Surrogate-model predictions

* monoclinic HfO2, Si_Hf-Li_Hf pair: ML-estimated HSE06 binding energy (positive if they attract) (Li_Hf(+1) + Si_Hf(0) → Li_Hf–Si_Hf(+1)) 1.28 eV
* α-Al2O3, Be_Al-As_Al pair: surrogate HSE06 binding energy (positive if they attract) (between neutral defects) 3.37 eV
* monoclinic ZrO2 in P21/c, Ga on Zr's site next to interstitial Ni: surrogate HSE06 binding energy (positive if they attract) (Fermi level at the host's own trapped hole's level) 0.66 eV
* 3C-SiC in F-43m, interstitial Cl next to interstitial Co: estimated HSE06 binding energy (positive if they attract) (Cl_i(+1) + Co_i(+2) → Cl_i–Co_i(+3)) -0.53 eV
* wurtzite GaN in P63mc, Y on Ga's site next to interstitial H: ML-predicted HSE06 binding energy (positive if they attract) (Y_Ga(0) + H_i(-1) → Y_Ga–H_i(-1)) 0.55 eV
* c-Si, Li_i-As_Si pair: surrogate HSE06 binding energy (positive if they attract) (between neutral defects) 0.04 eV
* β-Ga2O3 in C2/m, Se_O-Al_Ga pair: surrogate HSE06 binding energy (positive if they attract) (Al_Ga(0) + Se_O(+2) → Al_Ga–Se_O(+2)) -0.05 eV